Estimates for ideal, clean interfaces

ML-estimated r²SCAN+rVV10 gives lead selenide (111) covered by silver(100) (remark: this method failed a lab check: work of separation) a work of interfacial separation of 0.6 J m⁻². ML-estimated r²SCAN+rVV10 gives zirconium digermanide (021) covered by trinickel diselenide (01-12) a work of interfacial separation of 1.8 J m⁻². ML-estimated r²SCAN+rVV10 predicts that TaMoN(001) covered by zirconium monogermanide (010) has a work of interfacial separation of 1.7 J m⁻². ML-estimated r²SCAN+rVV10 gives cadmium tin arsenide (101) covered by barium zinc oxysulfide (110) a work of interfacial separation of 0.9 J m⁻². ML-estimated r²SCAN+rVV10 gives neodymium phosphate (010) covered by trinickel boride (011) (remark: this method failed a lab check: work of separation) a work of interfacial separation of 1.2 J m⁻². ML-estimated r²SCAN+rVV10 gives Mg3NF3(100) covered by scandium diboride (11-20) (remark: this method failed a lab check: work of separation) a work of interfacial separation of 1.4 J m⁻². ML-estimated r²SCAN+rVV10 gives Fm-3m VN(100) on F-43m BAs(100) (remark: this method failed a lab check: work of separation) a work of interfacial separation of 2.1 J m⁻². ML-estimated r²SCAN+rVV10 gives CuAu(110) covered by platinum silicide (101) a work of interfacial separation of 2.8 J m⁻².